Machine-learning estimates (not simulated directly).

CsHf2N15 (space group P2/c, No. 13) by ML-r2SCAN meta-GGA => valence-band Fröhlich constant 8.0